Neural-network predictions for possibly hypothetical materials.

Compound; Functional; Remark; Density (d) [g cm⁻³]
amorphous Zn76Mg19Sn5 oxide; ML-r2SCAN+rVV10; a learned potential made the glass; 5.2
amorphous 47.9Ga2O3–17.4In2O3–23.1ZnO–11.6SnO2 (mol%); ML-r2SCAN+rVV10; a learned potential made the glass; 5.8
amorphous Zr63La31Al6 oxide; ML-r2SCAN+rVV10; a learned potential made the glass; 5.6
amorphous 79ZnO–18.5ZrO2–2.6In2O3 (mol%); ML-r2SCAN+rVV10; a learned potential made the glass; 5.6
amorphous 43.6WO3–24.6TeO2–11.7Ta2O5–20.1TiO2 (mol%); ML-r2SCAN+rVV10; a learned potential made the glass; 5.8
amorphous Co57Ta28Hf15; ML-r2SCAN; a learned potential made the glass; 13.0
amorphous Fe37Se63; ML-r2SCAN+rVV10; a learned potential made the glass; 5.1
amorphous Zr56Al44 oxynitride with 19% N; ML-r2SCAN+rVV10; a learned potential made the glass; 4.7
amorphous Ge40Si13In5Te42; ML-r2SCAN+rVV10; a learned potential made the glass; 5.2
amorphous 57.7PbO–39.2SnO2–3.1Al2O3 (mol%); ML-r2SCAN+rVV10; a learned potential made the glass; 7.4
amorphous Sb35Ge5Se60; ML-r2SCAN+rVV10; a learned potential made the glass; 5.1
amorphous Hf0.44B0.39Zr0.17O1.673N0.088; ML-r2SCAN+rVV10; a learned potential made the glass; 6.4
amorphous In34Ga30Sn23Mg13 oxide; ML-r2SCAN+rVV10; a learned potential made the glass; 6.0
amorphous Si0.91Sr0.09O1.077N0.555; ML-r2SCAN+rVV10; a learned potential made the glass; 2.8
amorphous Ti44W39Fe17; ML-r2SCAN; a learned potential made the glass; 10.9
amorphous As8Se78Te14; ML-r2SCAN+rVV10; a learned potential made the glass; 4.5